Surrogate-model predictions

formula	method	work of separation W_sep [J/m²]
hexagonal NbN(10-10) on a trigonal PtSe2(0001) substrate	ML-predicted r²SCAN+rVV10	0.38
antifluorite Rh2P(100) on a hexagonal TaSi2(10-10) substrate	ML-predicted r²SCAN+rVV10	5.15